Values estimated by a neural network (not simulated directly)

When Zr3GaNS (space group P-3m1) is calculated with ML-HSE06, the predicted band gap E_g is 0.0 eV.
When SrMgCuBi2Se2O4 (space group I-4m2) is calculated with ML-HSE06, the predicted band gap E_g is 0.1 eV.
When Na3SrSnSi3 (space group P-43n) is calculated with ML-HSE06, the predicted band gap E_g is 0.8 eV.
When Mg3In3N5 (space group P2/m) is calculated with ML-GW (G₀W₀@r2SCAN), the predicted band gap E_g is 1.3 eV.
When LiPd2NiC (space group Fmmm) is calculated with ML-HSE06, the predicted band gap E_g is 0.0 eV.
When LaCuAlP2O (space group Pmn21) is calculated with ML-HSE06, the predicted band gap E_g is 0.0 eV.
We ran ML-HSE06 on Cs2Cd2SnTe2S2 (space group P-1) and found that its predicted band gap E_g is 2.3 eV.
We ran ML-GW (G₀W₀@r2SCAN) on Ge6S7 (space group Cmcm) and found that its predicted band gap E_g is 1.8 eV.